| crystal | method | remark | predicted E_Tauc [eV] |
|---|---|---|---|
| amorphous Al₀.₈₃Si₀.₀₉Ge₀.₀₈O₁.₅₈₅ | ML-r2SCAN with HSE06's shift | a learned potential made the glass; this method failed a lab check | 5.16 |
| amorphous Si47Ti33As20 oxide | ML-r2SCAN with HSE06's shift | a learned potential made the glass; this method failed a lab check | 4.61 |
| amorphous Y₀.₅₃Al₀.₂₇Hf₀.₂O₁.₆ | ML-r2SCAN with HSE06's shift | a learned potential made the glass; this method failed a lab check | 5.62 |
| amorphous As18In18Te38Se26 | ML-r2SCAN with HSE06's shift | a learned potential made the glass; this method failed a lab check | 0.93 |
| amorphous Ge42Si26As32 | ML-r2SCAN with HSE06's shift | a learned potential made the glass; this method failed a lab check | 0.84 |
| amorphous Ag42Ge58 | ML-r2SCAN with HSE06's shift | a learned potential made the glass; this method failed a lab check | 0.77 |
| amorphous Ga16Si7Se77 | ML-r2SCAN with HSE06's shift | a learned potential made the glass; this method failed a lab check | 1.45 |
| amorphous Al68Co29Ge3 oxide | ML-r2SCAN with HSE06's shift | a learned potential made the glass; this method failed a lab check | 4.22 |
| amorphous As36Ge32Te24Se8 | ML-r2SCAN with HSE06's shift | a learned potential made the glass; this method failed a lab check | 0.58 |
| amorphous Al₀.₆₂Ge₀.₂₂La₀.₁₆OxNy (N/(N+O) = 0.5) | ML-r2SCAN with HSE06's shift | a learned potential made the glass; this method failed a lab check | 4.12 |
| amorphous Li60Ga21Si19 oxide | ML-r2SCAN with HSE06's shift | a learned potential made the glass; this method failed a lab check | 4.66 |
| amorphous Ge₂₈Sb₁₁Se₆₁ | ML-r2SCAN with HSE06's shift | a learned potential made the glass; this method failed a lab check | 1.45 |
| amorphous Si₀.₄₆K₀.₂₈Ti₀.₂₁Sr₀.₀₅O₁.₅₃ | ML-r2SCAN with HSE06's shift | a learned potential made the glass; this method failed a lab check | 4.64 |
| amorphous Hf₀.₇₄Al₀.₁₉Ta₀.₀₇OxNy (N/(N+O) = 0.28) | ML-r2SCAN with HSE06's shift | a learned potential made the glass; this method failed a lab check | 3.73 |
| amorphous AlOxNy (N/(N+O) = 0.65) | ML-r2SCAN with HSE06's shift | a learned potential made the glass; this method failed a lab check | 3.98 |
| amorphous S₅₅Sb₃Se₄₂ | ML-r2SCAN with HSE06's shift | a learned potential made the glass; this method failed a lab check | 1.82 |